Compound	Space group	System	Theory	Remark	Result
Ca2Sn	Fm-3m	neutral Sn vacancy, Sn-rich	ML-r2SCAN	-	formation energy 3.5 eV
Y6As3P2Te	C2/m	-	ML-r2SCAN	-	shear modulus 57 GPa
PbF2	P42/mnm	(101) surface, from the bulk band edges	ML-HSE06	-	ionization energy 6.9 eV
Al2Ga2SiO8	C2/m	-	ML-r2SCAN	-	estimated band gap 4.3 eV
BaCa2O5P	P212121	-	ML-HSE06	-	estimated band gap 3.8 eV
V9Fe3Ga4 intermetallic	R32	-	ML-r2SCAN	-	plasma frequency 1.7 eV
TiPdGe on 4H-SiC(000-1)	-	-	ML-r²SCAN with HSE06 band edges	this method failed a lab check	electron barrier 0.7 eV
silver indium chromium oxide (AgInCr2O8)	P-3m1	-	ML-HSE06	-	estimated band gap 3.2 eV